Approximate values: calculated results with some random noise added.

[approximate r2SCAN+rVV10 with HSE06 band edges] The conduction band offset ΔEc (positive if lower in WTeS) for SnS2 on WTeS is about -0.5 eV.
Note that the approximate r2SCAN+rVV10 with HSE06 band edges conduction band offset ΔEc (positive if lower in HfS₂) for a bilayer with MoₓW₁₋ₓS₂ (x = 0.25) on top of HfS₂ is about 1.38 eV.
Note that the approximate r2SCAN+rVV10 with HSE06 band edges conduction band offset ΔEc (positive if lower in SiH) for a bilayer with HfS₂ on top of SiH is about -2.47 eV.
The approximate r2SCAN+rVV10 with HSE06 band edges prediction for the conduction band offset ΔEc (positive if lower in PtS₂) of a bilayer with MoTeS on top of PtS₂ is about -0.7 eV.
For a bilayer with BiOCl on top of GeH, the approximate r2SCAN+rVV10 with HSE06 band edges conduction band offset ΔEc (positive if lower in GeH) is -1.3 eV.
We report the approximate r2SCAN+rVV10 with HSE06 band edges conduction band offset ΔEc (positive if lower in ZrSeS) for a bilayer with In2Se3-tet on top of ZrSeS as about 0.72 eV.
At the approximate r2SCAN+rVV10 with HSE06 band edges level, the conduction band offset ΔEc (positive if lower in TiNBr) for a bilayer with GeSe on top of TiNBr (remark: unreliable, as it has next to no gap) is about 1.03 eV.
With the approximate r2SCAN+rVV10 with HSE06 band edges functional, the conduction band offset ΔEc (positive if lower in In₂Se₃-oct) for a bilayer with Bi₂Se₃ on top of In2Se3-oct works out to about 0.01 eV.
